Machine-learning estimates, not calculations

Task: estimate the ML-HSE06 result for the Bi_C-V_Si pair in 3C-SiC.
Answer: energy released by the reaction Bi_C(+1) + v_Si(-1) → Bi_C–v_Si(0) 4.55 eV

Task: estimate the surrogate HSE06 result for tantalum substituting for hafnium beside a niobium atom occupying a hafnium site in monoclinic HfO2.
Answer: binding energy of the pair in charge state +2 -0.15 eV

Q: What does ML-HSE06 give for substitutional Mn on the Al site as a nearest neighbour of O substituting for N in wurtzite AlN (P63mc)?
A: The binding energy (Fermi level at mid-gap) is 1.11 eV.

Task: estimate the ML-estimated HSE06 result for interstitial Li next to interstitial Si in c-Si.
Answer: fixed-charge binding energy for Li_i(+1) + Si_i(-1) → Li_i–Si_i(0) 1.16 eV

Q: What does ML-estimated HSE06 give for Ta on Ga's site next to interstitial Cl in wurtzite GaN (P63mc)?
A: The energy gain upon Ta_Ga(+1) + Cl_i(-1) → Ta_Ga–Cl_i(0) is 1.25 eV.

Q: What does surrogate HSE06 give for Cd on B's site next to S on N's site in h-BN (P63/mmc)?
A: The binding energy for all-neutral constituents is 4.94 eV.

Q: What does estimated HSE06 give for a single N atom replacing O next to substitutional Li on the Al site in α-Al2O3?
A: The binding energy of the +3 complex is 3.85 eV.

Q: What does ML-HSE06 give for the F_O-Na_i pair in alpha-quartz SiO2 (P3221)?
A: The binding energy (positive if they attract) (Fermi level at the conduction band's bottom) is 0.1 eV.

Q: What does ML-predicted HSE06 give for interstitial O beside Cu substituting for In in c-In2O3?
A: The binding energy associated with Cu_In(0) + O_i(+1) → Cu_In–O_i(+1) is 1.27 eV.

Q: What does ML-HSE06 give for the Nb_Zn-H_i complex in InGaZnO4 (P2/m) (an ordered alloy)?
A: The neutral-state association energy is -0.17 eV.

Task: estimate the surrogate HSE06 result for Ag on Ga's site next to Hf on Ga's site in monoclinic Ga2O3.
Answer: binding energy of the pair in charge state -1 0.98 eV